Within ML-HSE06 hybrid DFT, a chromium dopant on a gallium site in Ga3AlP4 in P-43m (remark: further charges may be stable) is found to have a transition level above valence band (0/-1) of 1.1 eV.

A magnesium dopant on a gallium site in Cu3GaAl2Se6 in C2 was studied in ML-HSE06 hybrid DFT (remark: further charges may be stable), where its transition level above valence band (0/-1) equals 0.1 eV.

Ta on P's site in GeBPO5 in Pna21 was studied in ML-DD-RSH-CAM (remark: further charges may be stable), where its transition level above valence band (0/-1) equals 5.7 eV.

Within ML-r2SCAN with HSE06 band edges, Al on Ti's site in Ba4PtTi2O10 in Cmce (remark: further charges may be stable) is found to have a transition level above valence band (0/-1) of 0.9 eV.

Sr on Cs's site in CsYVCl6 in P1 was studied in ML-r2SCAN+rVV10 with HSE06 band edges (remark: further charges may be stable), where its transition level above valence band (0/-1) equals 3.8 eV.

An aluminum dopant on a magnesium site in Mg3CdSe4 in P-43m was studied in ML-DD-RSH-CAM (remark: further charges may be stable), where its transition level above valence band (0/-1) equals 4.0 eV.

Within ML-HSE06 hybrid DFT, a tungsten dopant on a tantalum site in AcTaO4 in P2_1/c (remark: further charges may be stable) is found to have a transition level above valence band (0/-1) of 4.2 eV.

Within ML-r2SCAN+rVV10 with HSE06 band edges, an arsenic dopant on a tellurium site in KNaTe in Pnma (remark: further charges may be stable) is found to have a transition level above valence band (0/-1) of 1.5 eV.

A vacancy on the phosphorus sublattice in Cu3PSe2O2 in Cmm2 was studied in ML-DD-RSH-CAM (remark: further charges may be stable), where its transition level above valence band (0/-1) equals 0.9 eV.

Within ML-r2SCAN with HSE06 band edges, silicon on the nitrogen site in Si2(TiN2)N2 in Aea2 (remark: further charges may be stable) is found to have a transition level above valence band (0/-1) of 2.8 eV.

Within ML-HSE06 hybrid DFT, an indium dopant on a germanium site in Ca2Ge7O16 in P-4b2 (remark: further charges may be stable) is found to have a transition level above valence band (0/-1) of 1.3 eV.

A nitrogen dopant on an oxygen site in Sc2O3 in Ia-3 was studied in ML-r2SCAN meta-GGA (remark: further charges may be stable), where its transition level above valence band (0/-1) equals 2.1 eV.